Machine-learning estimates, not calculations

According to estimated r2SCAN+rVV10, the WN(10-10)/ZnGa2O4(100) interface (remark: this method failed a lab check: work of separation) has a W_sep of 1.9 J m⁻².
At the estimated r2SCAN+rVV10 level, I4/mmm Na2HgO2(001) on Fm-3m Ar(100) shows a W_sep of 0.1 J m⁻².
At the estimated r2SCAN+rVV10 level, the cubic HfO2(110)/BeS(110) interface shows a W_sep of 2.3 J m⁻².
According to estimated r2SCAN+rVV10, the TaO2(110)/AuSn(10-11) interface has a W_sep of 1.2 J m⁻².
According to estimated r2SCAN+rVV10, Rh(001) on top of Si-terminated caesium chloride-structured RuSi(111) (remark: this method has passed no lab check, and failed one on pairs that react) has a W_sep of 4.9 J m⁻².
According to estimated r2SCAN+rVV10, Im-3m Li(111) on P63mc Ru7B3(0001) has a W_sep of 3.3 J m⁻².
According to estimated r2SCAN+rVV10, the ZrH2(101)/PrB6(111) interface has a W_sep of 2 J m⁻².
According to estimated r2SCAN+rVV10, the GaGeTe(0001)/BaO2H2(001) interface has a W_sep of 0.3 J m⁻².